# Learned estimates of DFT results for possibly hypothetical materials (not simulated directly)

ML-r2SCAN+rVV10 predicts that non-crystalline Nb2O5-Y2O3 (48 mol% Y2O3, balance Nb2O5) (remark: a learned potential made the glass) has a gravimetric density of 5.05 g/cc.
ML-r2SCAN+rVV10 predicts that amorphous Al67Zr33 oxynitride with 33% N (remark: a learned potential made the glass) has a gravimetric density of 4.08 g/cc.